{"compound": "RaLaTlSe3 (radium lanthanum thallium selenide)", "space_group": "F-43m", "method": "ML-r2SCAN", "electronic permittivity by r2SCAN": 6.14}
{"compound": "CaLaYFeO6", "space_group": "Pc", "method": "ML-r2SCAN+U", "hole mass [m_e]": 3.23}
{"compound": "stack of two Y2SeS2 monolayers", "method": "ML-r2SCAN+rVV10", "remark": "this method failed a lab check", "work of separation [J/m²]": 0.285}
{"compound": "P63/mmc Na3Sb(10-10) on P63/mmc MoTe2(0001)", "method": "ML-r2SCAN+rVV10 with HSE06 band edges", "valence offset (film less substrate) [eV]": 0.85}
{"compound": "SmYI2Cl4", "space_group": "R32", "method": "ML-HSE06", "remark": "4f levels left out", "predicted band gap [eV]": 4.62}
{"compound": "amorphous Al49As43Y8 oxide", "method": "ML-r2SCAN", "remark": "a learned potential made the glass", "formation energy [eV/atom]": -2.67}
{"compound": "Ca2AlMoO6", "space_group": "Pmc21", "method": "ML-r2SCAN+U", "shear modulus [GPa]": 90}
{"compound": "LaNi4Si4", "space_group": "I4/m", "method": "ML-r2SCAN", "predicted band gap [eV]": 0.00}